Surrogate-model predictions

We ran ML-predicted r²SCAN+rVV10 on the orthorhombic TaNi3(010)/hexagonal Mg(10-10) interface and found that its ideal work of separation is 3.37 J/m2.